- Au6Ir3Hg2In2Ti6 in P1: ML-DFT-r2SCAN bulk elastic modulus 142 GPa
- calcium nickel bromide (CaNiBr) in C2/m: ML-DFT-r2SCAN shear elastic modulus 11.6 GPa
- cesium potassium indium telluride (CsKIn2Te4) in P4/mcc: ML-r2SCAN+rVV10 predicted energy band gap 1.33 eV
- Ba2PdCu in P21/m, (100) surface: ML-DFT-r2SCAN γ_surf 0.36 J/m²
- CH10CoFN2O6P2 in Cmcm, fluorine vacancy: ML-DFT-HSE06 (remark: further charges may be stable) (1+/0) defect level above the top of the valence band 3.09 eV
- La5AsS4 in R3: ML-r2SCAN+rVV10 shear elastic modulus 43.1 GPa
- amorphous Si50La39Zr11 oxynitride with 32% N: ML-r2SCAN+rVV10 (remark: a learned potential made the glass) energy of formation ΔEf -2.75 eV/atom
- melt-quenched amorphous W–Al–O (18.1 at.% W, 11.1 at.% Al and 70.8 at.% O): ML-r2SCAN+rVV10 (remark: a learned potential made the glass) mass per unit volume 4.87 g/cc
- AlYBa4Rb12Se25 in C2/c: ML-DFT-HSE06 predicted energy band gap 2.25 eV
- bilayer TlCl3: ML-r2SCAN+rVV10 (remark: this method failed a lab check) reversible work of separation per unit interface area 0.220 J/m²
- (10-11) Sn2FeTe7Se4 surface in R3m: ML-r2SCAN+rVV10 vacuum work function 4.98 eV
- amorphous Ge54Ti46 oxide: ML-r2SCAN+rVV10 (remark: a learned potential made the glass) mass per unit volume 3.82 g/cc
- Hf-Zr-Tc compound HfZrTc2 in Fm-3m, (211) slab: ML-BEEF-vdW, on RPBE's structures energy of adsorption Ead of hydrogen at the BEEF-vdW level -0.89 eV
- amorphous Sn54Ga28Ge18 oxide: ML-r2SCAN+rVV10 (remark: a learned potential made the glass) mass per unit volume 5.91 g/cc
- thallium lead yttrium chloride (TlPbYCl6) in P-31c: ML-r2SCAN+rVV10 hole effective mass 1.27 mₑ
- melt-quenched amorphous W–Nb–Te–Ta–O (9.1 at.% W, 8.8 at.% Nb, 7.4 at.% Te, 3.1 at.% Ta and 71.7 at.% O): ML-r2SCAN+rVV10 (remark: a learned potential made the glass) mass per unit volume 5.38 g/cc